Machine-learning estimates, not calculations

surrogate HSE06 gives C at a Sn site beside substitutional As on the O sublattice in litharge-type SnO (remark: shallow levels aren't counted) a +1/-1 level, VBM-referenced of 0.54 eV.

ML-HSE06 gives Ti at a site normally held by In directly beside Si on the In sublattice in InGaZnO4 (P2/m) (an ordered alloy) a pair binding energy for a Fermi level at the conduction band's bottom of -0.11 eV.

estimated HSE06 predicts that interstitial Sn atoms, q = +2 in anatase TiO2 has a kinetic barrier to long-range diffusion of 1.27 eV.

ML-estimated HSE06 gives a complex of Al substituting for Hf and K on the Hf site in ferroelectric orthorhombic HfO2 an energy lowering upon pairing, Al_Hf(-1) + K_Hf(-1) → Al_Hf–K_Hf(-2) of 1.43 eV.

surrogate HSE06 predicts that interstitial Cr beside an extra, interstitial C atom in diamond (remark: shallow levels aren't counted) has a (+1/0) level measured from the valence band maximum of 2.64 eV.

estimated HSE06 gives the Ta_Sc substitutional defect and P at a site normally held by Sc on neighbouring sites in bixbyite Sc2O3 (remark: shallow levels aren't counted) a thermodynamic charge transition level (-3/-4) from the valence band of 5.58 eV.

ML-estimated HSE06 gives the Ti_Zr-W_Zr pair in monoclinic ZrO2 (P21/c) a binding energy (positive if they attract) (Ti_Zr(0) + W_Zr(+1) → Ti_Zr–W_Zr(+1)) of 0.14 eV.

estimated HSE06 gives the nearest-neighbour pair of the Li interstitial and Sn on the Ga sublattice in wurtzite GaN (remark: shallow levels aren't counted) a ε(+2/0) − E_V of 3.04 eV.

ML-HSE06 predicts that the 0 state of mobile interstitial Sn in SiC (F-43m) (3C) has a diffusion barrier of 2.3 eV.

ML-HSE06 predicts that a complex of substitutional lithium on the aluminum sublattice and interstitial chlorine in α-Al2O3 (remark: shallow levels aren't counted) has a transition level for +3/+2 relative to the VBM of 0.26 eV.

surrogate HSE06 predicts that interstitial C next to interstitial O in germanium has a complex binding energy with E_F at the valence band's top of 1.19 eV.

surrogate HSE06 predicts that N occupying one O site paired with P on the O sublattice at nearest-neighbour distance in alpha-quartz SiO2 has a charge-neutral pair binding energy of 2.39 eV.

surrogate HSE06 gives a nearest-neighbor pair of Mg at a Zn site and C substituting for O in wurtzite ZnO (remark: shallow levels aren't counted) a thermodynamic 0/-1 level above the valence band of 1.94 eV.

ML-predicted HSE06 predicts that the In-on-Cu substitution next to Ti substituting for Cu in Cu2O (Pn-3m) has a binding energy when E_F lies at the conduction band's bottom of 0.16 eV.

surrogate HSE06 predicts that a nearest-neighbor pair of a Cr atom at an interstitial site and Nb at a Zn site in cubic ZnTe has a binding energy (positive if they attract) (Nb_Zn(-1) + Cr_i(0) → Nb_Zn–Cr_i(-1)) of 0.48 eV.

ML-predicted HSE06 gives Br_i in charge state -1 in fluorite CaF2 a rate-limiting migration barrier of 0.86 eV.

ML-estimated r2SCAN predicts that diffusing Mo interstitials with charge +3 in Y3Al5O12 (garnet) has a rate-limiting migration barrier of 1.42 eV.

ML-HSE06 predicts that the O monovacancy immediately neighbouring one Na atom in place of a host In atom in bixbyite In2O3 has a binding energy (positive if they attract) (Na_In(0) + v_O(+2) → Na_In–v_O(+2)) of 0.91 eV.

surrogate HSE06 gives the Si_Sn-Te_O pair in rutile SnO2 an energy lowering upon pairing, Si_Sn(0) + Te_O(+2) → Si_Sn–Te_O(+2) of 1.41 eV.

estimated HSE06 gives F on O's site next to In on Zr's site in HfZrO4 (Pc) (an ordered alloy) a binding energy (positive if they attract) (Fermi level at the host's own trapped hole's level) of 0.08 eV.

ML-HSE06 predicts that the 1NN complex of the Mn-on-Si substitution with an interstitial O atom in β-Si3N4 has an equilibrium binding energy at the valence band's top of 0.7 eV.

ML-predicted HSE06 predicts that the nearest-neighbour pair of one Fe atom in place of a host Al atom and the As_N substitutional defect in wurtzite AlN (P63mc) (remark: shallow levels aren't counted) has a +4/+3 thermodynamic level (from VBM) of 0.09 eV.

estimated HSE06 predicts that B at a Si site paired with an extra, interstitial N atom in diamond cubic Si (Fd-3m) has a binding energy of the 0 complex of 1.24 eV.

ML-estimated HSE06 predicts that a Cl_O substitution paired with titanium replacing an yttrium atom in bixbyite Y2O3 has a complex binding energy for total charge -2 of 0.71 eV.